{"compound": "NaTl-type LiGa (111)/layered LiNbO2 (0001)", "method": "ML-r2SCAN+rVV10 with HSE06 band edges", "remark": "this method failed a lab check", "φ_Bn [eV]": 1.4}